Estimated by a model fitted to DFT

Crystal, System, Theory, Result
bixbyite In2O3, vanadium at an interstitial site complexed with a germanium substitutional on indium, ML-predicted HSE, E_bind for Ge_{In}^{+} + vanadium_{i}^{+} ⇌ (Ge_{In}–vanadium_{i})^{2+} (positive = bound) 0.1 eV
ferroelectric orthorhombic HfO2, tantalum–barium defect pair (Ta_{Hf}–Ba_{Hf}), estimated HSE, E_bind for Ba_{Hf}^{+} + Ta_{Hf}^{+} ⇌ (Ba_{Hf}–Ta_{Hf})^{2+} (positive = bound) 0.22 eV